A fitted model's guesses (not simulated directly):

1. Pnma GdGaO3(100)/P63/mmc MoTe2(0001): ML-r2SCAN+rVV10 with HSE06 band edges (remark: 4f levels left out) VBO (GdGaO3 relative to MoTe2) -2.6 eV